amorphous 32.5Al₂O₃-30.1Y₂O₃-26SiO₂-11.4TiO₂ (mol%)
functional: an ML model of a learned potential
mass density: 3.81 g/cc

a-As₄₆Sb₂₅S₂₉
functional: an ML model of a learned potential
mass density: 4.46 g/cc

amorphous 72SiO₂-12.2La₂O₃-9.8Al₂O₃-6.1SrO (mol%)
functional: an ML model of a learned potential
mass density: 3.31 g/cc

amorphous Ta51Al33Si16 oxide
functional: an ML model of a learned potential
mass density: 5.07 g/cc

amorphous Si20Se65S15
functional: an ML model of a learned potential
mass density: 3.15 g/cc

amorphous Zn96La4 oxynitride with 16% N
functional: an ML model of a learned potential
mass density: 4.34 g/cc

amorphous 69.5SiO₂-22Al₂O₃-8.5TiO₂ (mol%)
functional: an ML model of a learned potential
mass density: 2.40 g/cc

amorphous Si65Ta28Y7 oxide
functional: an ML model of a learned potential
mass density: 3.77 g/cc

a-La₀.₅₁Si₀.₃₇Y₀.₀₆Sr₀.₀₆O₁.₃₀₉N₀.₂₃₁
functional: an ML model of a learned potential
mass density: 5.02 g/cc

a-Sb₁₂Ge₁₀Te₄₈S₃₀
functional: an ML model of a learned potential
mass density: 4.76 g/cc

amorphous Mg47Si46Ta7 oxide
functional: an ML model of a learned potential
mass density: 3.13 g/cc

a-Ga₀.₆Al₀.₄O₀.₇₅N₀.₅
functional: an ML model of a learned potential
mass density: 3.88 g/cc

a-As₃₉Sb₁₉S₄₂
functional: an ML model of a learned potential
mass density: 3.89 g/cc

amorphous Si14Ga9Se77
functional: an ML model of a learned potential
mass density: 3.78 g/cc

amorphous Ge84Zn16 oxide
functional: an ML model of a learned potential
mass density: 3.36 g/cc

amorphous As53Ta47 oxynitride with 29% N
functional: an ML model of a learned potential
mass density: 5.71 g/cc